Compound  Space group  Case  Theory  Remark  Result
Ga$_{2}$In$_{2}$Os$_{3}$ReSm  P6$_{3}$mc  -  ML-r²SCAN  -  electron-phonon resistivity at 300 K 95 uOhm cm
N24H14  P21/c  -  ML-r²SCAN+rVV10  -  heat of formation 0.07 eV atom⁻¹
a-Al$_{0.51}$Te$_{0.24}$W$_{0.25}$O$_{1.995}$  -  -  ML-r²SCAN  a learned potential made the glass  ε(0) 10.1
F-43m ZnTe(100) on P4/nmm LaOBr(001)  -  -  ML-r²SCAN+rVV10 with HSE06 band edges  -  VBO (ZnTe relative to LaOBr) 2.86 eV
wurtzite-stannite CdGeLi$_{2}$S$_{4}$  -  (230) facet  ML-r²SCAN+rVV10  -  surface formation energy 0.44 J m-2
amorphous Y67Co18Hf15  -  -  ML-r²SCAN  a learned potential made the glass  mass per unit volume 6.05 g/cm³
BaBi$_{2}$Pt  R$\bar{3}$m  -  ML-r²SCAN  -  heat of formation -0.68 eV atom⁻¹
La2Dy3Y3Se12  Pnc2  -  ML-r²SCAN  without LO-TO splitting  highest-frequency Γ mode without LO–TO splitting 228 cm-1
CdF$_{6}$MgNi  C2/c  -  ML-r²SCAN+U  -  effective hole mass 10.7 mₑ
AsCa$_{2}$Ni$_{4}$Sb  P4/mmm  -  ML-r²SCAN, quasi-harmonic to first order  -  r²SCAN orientation-averaged coefficient of linear thermal expansion at 300 K 17.7 ×10⁻⁶ K⁻¹
manganese hexafluorosilicate (MnSiF$_{6}$)  Fm$\bar{3}$m  (100) facet, from the bulk band edges  ML-r²SCAN  -  VBM depth below vacuum 8.12 eV
CdClHgP  Pna2$_{1}$  -  ML-r²SCAN and r²SCAN+rVV10  -  low-frequency dielectric constant 10.5
a-Zr$_{0.57}$Hf$_{0.26}$Ti$_{0.17}$O$_{2}$  -  -  ML-r²SCAN+rVV10  a learned potential made the glass  E-modulus 140 GPa
In$_{3}$Cu on a HfO$_{2}$ substrate, interfacial oxygen 2 nm⁻²  -  -  ML-r²SCAN  a learned potential made the glass  W$_{sep}$ (unrelaxed) 1.55 J m-2
PtZn/Ge(110)  -  -  ML-r²SCAN  -  interface energy per unit area 0.66 J m-2
BiLaSe$_{4}$Sr  P2/m  at 300 K  ML-r²SCAN+rVV10  -  lattice thermal conductivity κ$_{pure}$ of isotopically pure material 2.36 W/m-K
ThCo2Ni3  P6/mmm  -  ML-GGA-PBEsol  -  K$_{0}$ 181 GPa
a-Zn$_{0.5}$Ga$_{0.29}$Bi$_{0.21}$O$_{1.25}$  -  -  ML-r²SCAN with HSE06's shift  a learned potential made the glass; this method failed a lab check  estimated E$_{Tauc}$ 3.08 eV
BaCoF$_{4}$  I4/mcm  -  ML-HSE  -  estimated E$_{g}$ 5.03 eV
KLaO$_{2}$(0001) covered by ZrOS(110)  -  -  ML-r²SCAN+rVV10 with HSE06 band edges  -  VBO (ZrOS relative to KLaO$_{2}$) -2.43 eV
As$_{4}$Ba$_{3}$Nb$_{2}$O$_{18}$  P$\bar{1}$  Nb self-interstitial, in the growth that favours it most  ML-r²SCAN with HSE06 band edges  further charges may be stable  E$_{form}$ (E$_{F}$ at midgap) 2.86 eV
ScIr$_{2}$/Cd$_{2}$SeTe(001)  -  -  ML-r²SCAN with HSE06 band edges  this method failed a lab check  n-type Schottky barrier -0.10 eV
Cs$_{2}$NiTe$_{3}$  Cmcm  (001) facet  ML-r²SCAN+rVV10  -  VBM depth below vacuum 3.41 eV
InSe$_{6}$Y$_{3}$  R3  neutral Se vacancy, Se-rich  ML-r²SCAN  -  E$_{f}$ 2.89 eV